Approximate values from a learned model for known or invented materials (not simulated directly):

We ran ML-r²SCAN on the crystalline HfCu/Al2O3 interface, interfacial oxygen 4.5 nm⁻² (remark: a learned potential made the glass; this method failed a lab check) and found that its effective work function is 3.77 eV.
When the MnAlSi (111) surface [#43] is calculated with ML-r²SCAN, the surface energy is 1.91 J/m².